# A fitted model's guesses for known or invented materials

With ML-HSE, we obtain for V_S in hexagonal WOS (P6̄m2) (remark: further charges may be stable) a (0/-) acceptor level below the conduction band of 0.34 eV.
Calculations on cubic InMnF₃ (Pm3̄m) with ML-r²SCAN+U yield a separation between the lowest conduction band and the next one of the same spin of 1.11 eV.